Q: What does ML-r2SCAN with HSE06 band edges give for an oxygen-on-phosphorus antisite defect in ZnPrPO (No. 166) (in the growth that favours it most) (remark: further charges may be stable)?
A: The energy of defect formation with the Fermi level at the gap centre is 1.7 eV.